Surrogate-model predictions

{"compound": "TaN(101̄0) [P6̄m2]/rhombohedral Y₆WO₁₂(112̄0)", "method": "ML-estimated r²SCAN+rVV10", "remark": "this method failed a lab check: work of separation", "work of separation [J/m²]": 1.02}
{"compound": "rock-salt TbAs(100)/C15 YRh₂(110)", "method": "ML-estimated r²SCAN+rVV10", "work of separation [J/m²]": 2.5}
{"compound": "cubic MgAu(100)/monoclinic Y₂Si₂O₇(010)", "method": "ML-estimated r²SCAN+rVV10", "remark": "this method failed a lab check: work of separation", "work of separation [J/m²]": 1.43}
{"compound": "Fd-3m Pd13Te3(111) on Fm-3m Ag(100)", "method": "ML-estimated r²SCAN+rVV10", "work of separation [J/m²]": 2.44}
{"compound": "cubic TbHg(100)/orthorhombic Cu₃Ge(001)", "method": "ML-estimated r²SCAN+rVV10", "work of separation [J/m²]": 2.71}
{"compound": "tetragonal Ta₂B(211)/cubic SrO(100)", "method": "ML-estimated r²SCAN+rVV10", "remark": "this method failed a lab check: work of separation", "work of separation [J/m²]": 1.42}
{"compound": "orthorhombic ScGe(001)/tetragonal CoSn₂(110)", "method": "ML-estimated r²SCAN+rVV10", "work of separation [J/m²]": 1.88}
{"compound": "Fd-3m LaRu2(111) on I41/amd YSi2(001)", "method": "ML-estimated r²SCAN+rVV10", "work of separation [J/m²]": 2.91}
{"compound": "B2 VTc(111)/hexagonal SrPd₅(101̄0)", "method": "ML-estimated r²SCAN+rVV10", "work of separation [J/m²]": 4.46}
{"compound": "Pm-3m ThRh3(111) on Immm Ti3B4(001)", "method": "ML-estimated r²SCAN+rVV10", "work of separation [J/m²]": 3.95}
{"compound": "orthorhombic Cu₂SnTe₃(010)/cubic LaZn(110)", "method": "ML-estimated r²SCAN+rVV10", "work of separation [J/m²]": 1.48}
{"compound": "cubic TiW(110) [bcc (110)]/tetragonal TaO₂(100)", "method": "ML-estimated r²SCAN+rVV10", "work of separation [J/m²]": 2.79}
{"compound": "P21/m HfTe3(001) on Fm-3m YSb(100)", "method": "ML-estimated r²SCAN+rVV10", "work of separation [J/m²]": 0.52}
{"compound": "trigonal Ti₆O(101̄0)/cubic Yb(100)", "method": "ML-estimated r²SCAN+rVV10", "work of separation [J/m²]": 2.07}
{"compound": "orthorhombic Ba₂ZnSb₂(110)/orthorhombic Cs₂P₃(111)", "method": "ML-estimated r²SCAN+rVV10", "work of separation [J/m²]": 0.49}
{"compound": "fcc Cu(111)/tetragonal Ca₂ZnN₂(001)", "method": "ML-estimated r²SCAN+rVV10", "remark": "this method failed a lab check: work of separation", "work of separation [J/m²]": 1.18}
{"compound": "CuPd(110) coating on SnO₂(110)", "method": "ML-estimated r²SCAN+rVV10", "remark": "this method failed a lab check: a work of adhesion's change between two substrates", "work of separation [J/m²]": 1.64}
{"compound": "monoclinic Y₂SiO₅(111̄)/monoclinic In₆S₇(001)", "method": "ML-estimated r²SCAN+rVV10", "work of separation [J/m²]": 0.65}
{"compound": "bcc Na(100)/hexagonal ZrB₂(101̄1)", "method": "ML-estimated r²SCAN+rVV10", "work of separation [J/m²]": 1.23}
{"compound": "tetragonal Ta₅Si₃(110)/monoclinic TaTe₂(201̄)", "method": "ML-estimated r²SCAN+rVV10", "work of separation [J/m²]": 1.85}
{"compound": "bcc K(110)/tetragonal Hf₃Te₂(001)", "method": "ML-estimated r²SCAN+rVV10", "work of separation [J/m²]": 0.56}
{"compound": "antiperovskite Ti₃InN(111)/cubic SrMnO₃(111)", "method": "ML-estimated r²SCAN+rVV10", "remark": "this method failed a lab check: work of separation", "work of separation [J/m²]": 3.74}
{"compound": "cubic SrZrO₃(100)/perovskite KMgH₃(100)", "method": "ML-estimated r²SCAN+rVV10", "work of separation [J/m²]": 0.86}
{"compound": "cubic LuPd(100)/scheelite CaWO₄(001)", "method": "ML-estimated r²SCAN+rVV10", "remark": "this method failed a lab check: work of separation", "work of separation [J/m²]": 1.66}